These notes report only estimates from a machine-learned model of what the named methods would give, not calculations or measurements. Some random noise has been added.

Within the surrogate HSE06 approximation, the binding energy (drop in energy from two distant neutral defects to one neutral pair) for Ru at a site normally held by Si and the Cd-on-Ge substitution side by side in SiGe, ordered as zinc blende (the real alloy is random) takes the value 0.73 eV.
When the Se3BiV complex in silicon is treated with surrogate HSE06, the vacancy-dopant cluster binding energy (amount by which the neutral cluster lies below all its isolated neutral parts) is 10.0 eV.
In the surrogate HSE06 description of a complex of an interstitial Al atom and the Cu_Si substitutional defect at nearest-neighbour separation in SiGe (F-43m), the neutral-pair binding energy is 2.62 eV.
This section concerns the Ca-on-Ge substitution and one Ca atom in place of a host Ge atom side by side in Ge, whose neutral-pair binding energy in surrogate HSE06 is about 2.7 eV.
